Estimates, from a fitted model

Table. ML-estimated shear modulus [gigapascals].
La10Tb9S27 35.2
Ta0.95Nb0.05C0.99 221
SrLa2Pr2Gd2O10 59
CuNiTeS 22.9
Na2BaCdSb2 [Pmc2_1, No. 26] 18.4
Zn3Cr0.398Bi0.597Sb0.995Se0.01 21.8
Se0.06Te0.94O2 [Pbca, No. 61] 20.8
Y9AlNbAu3O22 62